Q: What does ML-r²SCAN+rVV10 give for monoclinic Si2H5N4Br [P21]?
A: The energy separation between the two lowest conduction bands is 0.72 eV.

Task: estimate the ML-r²SCAN+rVV10 result for triclinic C8H24N6NiO4 [P-1].
Answer: energy separation between the two lowest conduction bands 0.32 eV

Q: What does ML-r²SCAN+rVV10 give for triclinic Ac3AlSnGeSe9 [P-1]?
A: The energy separation between the two lowest conduction bands is 0.25 eV.

Task: estimate the ML-r²SCAN+rVV10 result for monoclinic Cd3TeS2 [Cc].
Answer: energy separation between the two lowest conduction bands 1.81 eV

Q: What does ML-r²SCAN+rVV10 give for triclinic C13H13BrO3S [P-1]?
A: The energy separation between the two lowest conduction bands is 0.07 eV.

Q: What does ML-r²SCAN+rVV10 give for orthorhombic Li4AlIn2CoSe8 [Pmc21]?
A: The energy separation between the two lowest conduction bands is 0.03 eV.

Q: What does ML-r²SCAN+rVV10 give for monoclinic B10H10N2CaS8 [P21/c]?
A: The energy separation between the two lowest conduction bands is 0.01 eV.

Task: estimate the ML-r²SCAN+rVV10 result for trigonal KSrScBr6 [P-31c].
Answer: energy separation between the two lowest conduction bands 0.00 eV

Task: estimate the ML-DFT-r2SCAN result for NiBi2S4 [Cm].
Answer: energy separation between the two lowest conduction bands 0.37 eV

Q: What does ML-DFT-r2SCAN give for orthorhombic ZnFe2GeN4 [Pmn21]?
A: The energy separation between the two lowest conduction bands is 0.06 eV.

Task: estimate the ML-r²SCAN+rVV10 result for trigonal Nb3SCl7 [P3m1].
Answer: energy separation between the two lowest conduction bands 0.57 eV

Q: What does ML-r²SCAN+rVV10 give for monoclinic Ra2ZnCl6 [P21/c]?
A: The energy separation between the two lowest conduction bands is 0.56 eV.

Q: What does ML-r²SCAN+rVV10 give for LuSCl [Pmmn]?
A: The energy separation between the two lowest conduction bands is 0.11 eV.

Q: What does ML-r²SCAN+rVV10 give for rhombohedral KCeTe2 [R-3m]?
A: The energy separation between the two lowest conduction bands is 0.15 eV.

Q: What does ML-DFT-r2SCAN give for monoclinic K2Cu2GeSe4 [P2/c]?
A: The energy separation between the two lowest conduction bands is 0.56 eV.

Task: estimate the ML-r²SCAN+rVV10 result for BiMnIn2S6 [P21/m].
Answer: energy separation between the two lowest conduction bands 0.16 eV

Q: What does ML-DFT-r2SCAN give for cubic Ba2HoAsO6 [Fm-3m]?
A: The energy separation between the two lowest conduction bands is 1.10 eV.

Task: estimate the ML-DFT-r2SCAN result for BaTa8O14 [Pbam].
Answer: energy separation between the two lowest conduction bands 0.03 eV

Task: estimate the ML-DFT-r2SCAN result for Ag6IF5 [C2/m].
Answer: energy separation between the two lowest conduction bands 3.43 eV

Q: What does ML-r²SCAN+rVV10 give for orthorhombic CaAu2SnS4 [I222]?
A: The energy separation between the two lowest conduction bands is 1.08 eV.

Q: What does ML-DFT-r2SCAN give for hexagonal Ca5(AsO4)3F [P63/m]?
A: The energy separation between the two lowest conduction bands is 1.01 eV.

Q: What does ML-r²SCAN+rVV10 give for orthorhombic InSnBr2Cl [Pmn21]?
A: The energy separation between the two lowest conduction bands is 0.12 eV.

Q: What does ML-r²SCAN+rVV10 give for tetragonal K2Rb6TePd3F16 [I4/mmm]?
A: The energy separation between the two lowest conduction bands is 0.07 eV.

Q: What does ML-r²SCAN+rVV10 give for tetragonal CsRbBr2 [P4/mmm]?
A: The energy separation between the two lowest conduction bands is 0.61 eV.

Task: estimate the ML-DFT-r2SCAN result for monoclinic Ca2ZnAs2 [P21/c].
Answer: energy separation between the two lowest conduction bands 0.02 eV

Task: estimate the ML-DFT-r2SCAN result for monoclinic Na4IrSbO6 [C2].
Answer: energy separation between the two lowest conduction bands 1.85 eV

Task: estimate the ML-DFT-r2SCAN result for monoclinic LiPSeS2 [C2/m].
Answer: energy separation between the two lowest conduction bands 0.62 eV

Q: What does ML-r²SCAN+rVV10 give for orthorhombic HfSiF8 [Cccm]?
A: The energy separation between the two lowest conduction bands is 0.05 eV.

Task: estimate the ML-r²SCAN+rVV10 result for triclinic C8H10Br2N6O2Zn [P-1].
Answer: energy separation between the two lowest conduction bands 0.04 eV

Q: What does ML-DFT-r2SCAN give for monoclinic Sr2Y2O5 [C2/m]?
A: The energy separation between the two lowest conduction bands is 1.23 eV.

Q: What does ML-r²SCAN+rVV10 give for In15WSe16S8 [P4/mbm]?
A: The energy separation between the two lowest conduction bands is 0.33 eV.

Q: What does ML-DFT-r2SCAN give for monoclinic CaMoO4 [P2/c]?
A: The energy separation between the two lowest conduction bands is 0.09 eV.